Mg4Fe5Bi4 in #160 / ML-r2SCAN meta-GGA / lowest plasmon: 16 eV